Approximate values: calculated results with some random noise added.

With the approximate r²SCAN+rVV10 with HSE06 band edges functional, the hole barrier from ZrNI into PtSeS for a vertical PtSeS/ZrNI heterostructure of monolayers (remark: this method failed a lab check: barrier for holes) works out to about 1.3 eV.
For N in place of Ge or Si at the interface of Si0.5Ge0.5 on Si(111) (1.95×10¹⁴ per cm²) (remark: another sort of site lies lower; the alloy is an ordered stand-in), the energy on the substitutional site in the first atomic layer of Si relative to the main interface site at the approximate r2SCAN level of theory is about 0.15 eV.
Entry for cubic VFeSb (110) on cubic BAs (110): approximate r²SCAN+rVV10 ideal work of separation = 2.1 J/m².
In the approximate r²SCAN+rVV10 description of ZrS₂ monolayer contacted by Cu (100), the ideal work of separation (unrelaxed) is about 1.0 J/m².
For a nearest-neighbor P_Ge–P_Ge pair in alpha-quartz germanium dioxide (remark: the host may rearrange around P_Ge–P_Ge(0)), the binding energy of the complex for neutral defects (isolated defects minus complex) expected from approximate HSE06 is about 1.6 eV.
As for migration of the Hf interstitial in yttrium oxide (Ia-3, bixbyite, +2 charge state), the ΔEm for 3D migration with approximate HSE06 comes out at 1.6 eV.
Approximate HSE06 puts the metastable (2-/-) CTL below the CBM for a nearest-neighbor Ba_Hf–Si_Hf pair in monoclinic hafnium oxide (P2₁/c) at 4.26 eV.
